P42/mnm MoO2 (100)/Immm LiC (101) / ML-r2SCAN+rVV10 with HSE06 band edges (remark: this method failed a lab check) / electron barrier: 3.55 eV
orthorhombic Ta2Ti7CrCo5 in Imma / ML-DFT-r2SCAN / formation energy: -0.22 eV/atom
amorphous (TiO2)0.63(B2O3)0.301(Ga2O3)0.068 / ML-r2SCAN+rVV10 (remark: a learned potential made the glass) / Young's modulus: 80 GPa
P4/nmm PbClF (001) on I4/mmm Ca4As2O (001) / ML-r2SCAN+rVV10 with HSE06 band edges / valence offset (film less substrate): -3.20 eV
P21/m ZrTe3(001) on R3m BaTiO3(11-20) / ML-r2SCAN+rVV10 (remark: this method failed a lab check) / work of separation: 0.34 J/m²
monoclinic Ac2SbH3 in C2/m / ML-DFT-r2SCAN (remark: without LO-TO splitting) / highest zone-center phonon: 1112 cm-1
tetragonal KLiIr2S4 in I-4 / ML-DFT-r2SCAN / electronic permittivity by r2SCAN: 8.9
AgTaO3/SrxPb1−xHfO3 (x = 0.5) heterojunction, strained to Sr0.5Pb0.5SnO3 (001) / an ML model of a dielectric-dependent hybrid with spin–orbit coupling (remark: this method failed a lab check) / hole barrier from the first layer into the second: -0.27 eV